ML estimates for known or invented materials (not calculations).

ML-r2SCAN+rVV10 gives melt-quenched amorphous 85SnO₂–15SiO₂ (mol%) (remark: a learned potential made the glass) a formation energy of -1.88 eV per atom.
ML-r²SCAN predicts that a-Cu₇₉Ta₁₀Na₁₁ (remark: a learned potential made the glass) has a formation energy of 0.18 eV per atom.
ML-r2SCAN+rVV10 predicts that melt-quenched amorphous 75.4La₂O₃–24.6SiO₂ (mol%) (remark: a learned potential made the glass) has a formation energy of -3.62 eV per atom.
ML-r²SCAN gives amorphous Ti55W41B4 (remark: a learned potential made the glass) a formation energy of 0.16 eV per atom.
ML-r2SCAN+rVV10 gives melt-quenched amorphous 71.4In₂O₃–21.4ZnO–7.1Ga₂O₃ (mol%) (remark: a learned potential made the glass) a formation energy of -1.77 eV per atom.
ML-r2SCAN+rVV10 predicts that melt-quenched amorphous 74Ta₂O₅–26Al₂O₃ (mol%) (remark: a learned potential made the glass) has a formation energy of -3.06 eV per atom.
ML-r2SCAN+rVV10 predicts that melt-quenched amorphous 69.5Al₂O₃–30.5GeO₂ (mol%) (remark: a learned potential made the glass) has a formation energy of -2.90 eV per atom.
ML-r2SCAN+rVV10 gives melt-quenched amorphous 40.7SnO₂–39.5SiO₂–19.8In₂O₃ (mol%) (remark: a learned potential made the glass) a formation energy of -2.15 eV per atom.
ML-r2SCAN+rVV10 gives melt-quenched amorphous 72.8HfO₂–15.6Sc₂O₃–11.6TiO₂ (mol%) (remark: a learned potential made the glass) a formation energy of -3.72 eV per atom.
ML-r2SCAN+rVV10 gives melt-quenched amorphous Hf₀.₇₉La₀.₁₇Bi₀.₀₄O₁.₀₂₈N₀.₅₇₈ (remark: a learned potential made the glass) a formation energy of -2.93 eV per atom.
ML-r2SCAN+rVV10 predicts that amorphous La51Fe49 oxide (remark: a learned potential made the glass) has a formation energy of -3.03 eV per atom.
ML-r2SCAN+rVV10 predicts that melt-quenched amorphous Al₀.₈₇Mg₀.₁₃O₀.₅₇₄N₀.₅₇₄ (remark: a learned potential made the glass) has a formation energy of -2.20 eV per atom.
ML-r²SCAN predicts that a-Co₈₇B₅Si₈ (remark: a learned potential made the glass) has a formation energy of 0.04 eV per atom.
ML-r2SCAN+rVV10 predicts that melt-quenched amorphous B₇₂H₁₆N₁₂ (1.861 g/cc) (remark: a learned potential made the glass) has a formation energy of -0.08 eV per atom.
ML-r2SCAN+rVV10 predicts that melt-quenched amorphous Hf₀.₈₄Nb₀.₁₆O₀.₈₉₃N₀.₇₉₂ (remark: a learned potential made the glass) has a formation energy of -2.64 eV per atom.
ML-r2SCAN+rVV10 gives amorphous Zn78Sb13W9 oxide (remark: a learned potential made the glass) a formation energy of -1.68 eV per atom.